The room-temperature ML-estimated room-temperature thermal conductivity in RbSmPdS4 is 1.06 W/mK.
FeOBr possesses an ML-estimated total thermal conductivity of 6.3 W/(m K).
At room temperature, Tb4SiTe4 has an ML-estimated thermal conductivity λ of 0.83 W/(m K).
CrHg6P4Br6 is described by an ML-estimated thermal conductivity of 0.66 W/(m K).
The ML-estimated total thermal conductivity of ZnGe0.98Si0.02P2 lies near 34.6 W/(m K).
> what's the room-temperature ML-estimated heat conductivity of SrHfSe3?
1.08 W/(m K)
% Y2Ge4Te7: ML-estimated thermal conductivity = 1.3 W/m·K
props['Rb3Bi2I6Cl3']['ML-estimated room-temperature thermal conductivity'] = '0.207 W/m·K'
In what follows, the ML-estimated thermal conductivity k of LaSn3Fe3.6Sb9Ni0.4 is taken as 1.67 W m⁻¹ K⁻¹.
Input parameters for Ca2.9Fe0.1Ga2Si3O12H0.28: ML-estimated thermal conductivity = 6.5 W/(m K)
SrFPbAsO3's room-temperature ML-estimated heat conductivity is 0.37 W m⁻¹ K⁻¹.
ML-estimated total thermal conductivity of Ba3InSb3 at 300 K: 0.0062 W/(cm K)